formula; symmetry; functional; remark; result
La₃₇B₄.₆O₅₀.₉N₇.₆ glass; -; ML-r2SCAN+rVV10; a learned potential made the glass; density 6.02 g/cm³
Mg2HgZn2S5; C2; ML-r2SCAN+rVV10; -; hole mass 1.19 m_e